At the ML-DFT (r2SCAN) level, glassy Co26Y23P51 (at.%) (remark: a learned potential made the glass) shows a mass density of 5.15 g/cc.
At the ML-r²SCAN+rVV10 level, glassy B0.63Al0.37O1.036N0.309 (remark: a learned potential made the glass) shows a Young modulus of 93 GPa.
At the ML-r²SCAN+rVV10 level, the triclinic C16H15FO4(010) surface (P-1) shows a valence band maximum below the vacuum level of 5.39 eV.
According to ML-DFT (r2SCAN), trigonal NaLiHfN2 (sodium lithium hafnium nitride) (P3m1) has a hole effective mass mh* of 0.84 m_0.
According to ML-DFT (r2SCAN), a dilute Si solute in Ta (Im-3m) has a dissolution energy from the elemental solute of -0.68 eV.
According to ML-r²SCAN with HSE06 band edges, a Fe-on-Bi substitution (Fe_Bi) in tetragonal Hf3Ni4Bi4 intermetallic (I-42m) (in the growth limit that most favours this defect) (remark: further charges may be stable) has an E_form (EF at midgap) of 2.99 eV.
At the ML-DFT (r2SCAN) level, monoclinic KRb2Ge3RhF18 (P21) shows a predicted E_gap of 2.62 eV.
According to ML-r²SCAN+rVV10, cubic GaN(110) on a rhombohedral NaScO2(0001) substrate (remark: this method failed a lab check) has a work of separation of 0.73 J/m2.
According to ML-r²SCAN+rVV10, triclinic C8H8ClN3O5Ru (P-1) has a hole effective mass mh* of 16.5 m_0.
According to ML-DFT (r2SCAN), amorphous SiO2/HfO2 with an oxide layer of 50% Ac and 50% Tm (remark: a learned potential made the glass; this method failed a lab check; the HfO2 is largely crystalline) has a change in threshold voltage of -0.433 V.
At the ML-hybrid DFT (HSE06) level, monoclinic MgDy2GeO6 (P21/c) shows a static dielectric constant ε0 of 16.0.
According to ML-r²SCAN+rVV10, monoclinic Ba2YO3 (barium yttrium oxide) (C2/m) has a K0 of 101 GPa.